Read every value below as a machine-learned estimate of what the stated method would give, not as a calculation or measurement. Some random noise has been added.

Checked the surrogate r2SCAN interfacial segregation energy for a single N atom replacing Si at the Si(001) face beneath a layer of amorphous Hf2La2O7 (remark: an idealized interface; a learned potential made the glass) and got -1.5 eV.
Applied to In occupying one Si site at the interface that SiGe(001) forms with NiGe (remark: an idealized interface), surrogate r2SCAN gives the solute segregation energy (energy with the dopant at its preferred interface site less that with it in the semiconductor) as -0.9 eV.
Evaluating the minimum segregation energy (interface minus semiconductor interior, at the most favourable site) for H at an interstitial site at the junction of GdSi2 (ThSi2 type) and Ge(111) (remark: an idealized interface) with surrogate r2SCAN gives about -1.7 eV.
When one Hf atom in an interstitial position sitting between the LaGe film and the SiGe(110) surface (remark: an idealized interface) is treated with surrogate r2SCAN, the dopant segregation energy is -1.78 eV.
With surrogate r2SCAN, the dopant segregation energy (positive if the dopant prefers the semiconductor interior to every interface site) for an interstitial Ti atom at the interface that Si(001) forms with amorphous Sn0.6Zn0.4O1.6 (remark: an idealized interface; a learned potential made the glass) is -2.4 eV.
Checked the surrogate r2SCAN minimum segregation energy (interface minus semiconductor interior, at the most favourable site) for a single Al interstitial at the buried interface of LaNi3 (relaxed from COD 1539220)-covered Si(111) (remark: an idealized interface) and got -2.6 eV.
For As on the Si sublattice at the boundary between Si(001) and a film of Ir (fcc) (remark: an idealized interface), we find the surrogate r2SCAN solute segregation energy (energy with the dopant at its preferred interface site less that with it in the semiconductor) to be -1.07 eV.
At the surrogate r2SCAN level, the interfacial segregation energy for an extra Pd atom between lattice sites located at the Ge(001)/PdIn (CsCl type) boundary (remark: an idealized interface) is -2.0 eV.
Density functional theory with surrogate r2SCAN puts the interface segregation energy (lowest-energy interface site minus semiconductor bulk site) for the vanadium interstitial at the Si(111) face beneath a layer of LaIr5 (remark: an idealized interface) at about -2.1 eV.
We consider YGa on Si(111) with a single Ag interstitial at the interface (remark: an idealized interface), for which the surrogate r2SCAN segregation energy (minimum dopant energy over interface sites minus its energy within the semiconductor) is -4.2 eV.
System: the Au_i defect where V3Ge (relaxed from COD 1538974) meets SiGe(001) (remark: an idealized interface); functional: surrogate r2SCAN; bulk-to-interface transfer energy (dopant energy at the best interface site minus that in the semiconductor): -2.7 eV.
